ML-r²SCAN gives La4Rh7Ga6 (space group Im-3m) a largest gap in the phonon spectrum of 4 cm-1. ML-r²SCAN gives ZnMoO₄ (space group Aem2) a largest gap in the phonon spectrum of 245 cm-1. ML-r²SCAN+rVV10 gives Ag₂In₂TeS₃ (space group C2) a largest gap in the phonon spectrum of 48 cm-1. ML-r²SCAN+rVV10 gives SrYCuS2Se (space group Cmcm) a largest gap in the phonon spectrum of 6 cm-1.